Estimates for ideal, clean interfaces

* Ni₃Se₂(112̄0) (R32) grown on Nb₃Al₂C(110) (P4₁32): ML-estimated r2SCAN+rVV10 work of separation W_sep 4.36 J/m^2
* Y₂BiO₂(101) (I4/mmm) grown on CaAg(010) (Cmcm): ML-estimated r2SCAN+rVV10 work of separation W_sep 1.24 J/m^2
* In(110) (I4/mmm) grown on Li₂PdO₂(001) (Immm): ML-estimated r2SCAN+rVV10 (remark: this method failed a lab check: work of separation) work of separation W_sep 0.48 J/m^2
* Pm-3m Ca3BiN(110) on P3121 GeO2(01-11): ML-estimated r2SCAN+rVV10 work of separation W_sep 2.43 J/m^2
* W(110) (Im3̄m) grown on YCuS₂(001) (Pnma): ML-estimated r2SCAN+rVV10 (remark: this method failed a lab check: work of separation) work of separation W_sep 1.73 J/m^2
* P-4m2 Ga2AsP(100) [zincblende (110)] on F-43m AlSb(110): ML-estimated r2SCAN+rVV10 work of separation W_sep 0.86 J/m^2
* Ta(110) (Im3̄m) grown on Ta₂C(0001) (P3̄m1): ML-estimated r2SCAN+rVV10 work of separation W_sep 5.81 J/m^2
* RuB₂(001) (Pmmn) grown on Te₂SO₇(110) (Pmn2₁): ML-estimated r2SCAN+rVV10 (remark: this method failed a lab check: work of separation) work of separation W_sep 1.56 J/m^2
* V₂C(010) (Pbcn) grown on MgBr₂(0001) (P3̄m1): ML-estimated r2SCAN+rVV10 (remark: this method failed a lab check: work of separation) work of separation W_sep 0.56 J/m^2
* R-3m KDyS2(10-11) on Pnma SnSe(100): ML-estimated r2SCAN+rVV10 work of separation W_sep 0.34 J/m^2
* InAs(110) (F4̄3m) grown on KErTe₂(101̄4) (R3̄m): ML-estimated r2SCAN+rVV10 work of separation W_sep 0.49 J/m^2
* R-3m Pt2Te3(0001) on P4/mmm K2PtCl4(100): ML-estimated r2SCAN+rVV10 (remark: this method failed a lab check: work of separation) work of separation W_sep 0.17 J/m^2
* NiSi(001) (Pnma) grown on CuMnAs(001) (P4/nmm): ML-estimated r2SCAN+rVV10 work of separation W_sep 3.14 J/m^2
* ZrSi(010) (Cmcm) grown on Cs₂ZrCl₆(100) (Fm3̄m): ML-estimated r2SCAN+rVV10 (remark: this method failed a lab check: work of separation) work of separation W_sep 0.25 J/m^2
* SrS(100) (Fm3̄m) grown on CaAgAs(101̄0) (P6̄2m): ML-estimated r2SCAN+rVV10 work of separation W_sep 0.8 J/m^2
* Y₂C₃(100) (I4̄3d) grown on La₂O₂Se(011̄1) (P3̄m1): ML-estimated r2SCAN+rVV10 (remark: this method failed a lab check: work of separation) work of separation W_sep 1 J/m^2
* Pd(001) bonded to TiAl-terminated Ti₃AlN(001) (antiperovskite type): ML-estimated r2SCAN+rVV10 (remark: this method has passed no lab check, and failed one on pairs that react) work of separation W_sep 4.58 J/m^2
* Hf₃AlN(010) (Cmcm) grown on CdZnTe₂(100) (P4̄m2) [zincblende (110)]: ML-estimated r2SCAN+rVV10 (remark: this method failed a lab check: work of separation) work of separation W_sep 2.13 J/m^2
* Fm-3m Ac(110) on I-42d ZnSnP2(110): ML-estimated r2SCAN+rVV10 (remark: this method failed a lab check: work of separation) work of separation W_sep 2.3 J/m^2
* WB(001) (I4₁/amd) grown on PtAl(100) (P2₁3): ML-estimated r2SCAN+rVV10 work of separation W_sep 3.32 J/m^2
* Pd(110) (Fm3̄m) grown on Ca₃SiO(100) (Pnma): ML-estimated r2SCAN+rVV10 (remark: this method failed a lab check: work of separation) work of separation W_sep 2.9 J/m^2
* Pm-3n Cr3Si(111) on P63/mmc MoTe2(0001): ML-estimated r2SCAN+rVV10 (remark: this method failed a lab check: work of separation) work of separation W_sep 1.72 J/m^2
* In(101) (I4/mmm) grown on NiSi(001) (Pnma): ML-estimated r2SCAN+rVV10 work of separation W_sep 1.67 J/m^2
* KNdTe₂(101̄4) (R3̄m) grown on TeO₂(101) (P4₁2₁2): ML-estimated r2SCAN+rVV10 work of separation W_sep 0.83 J/m^2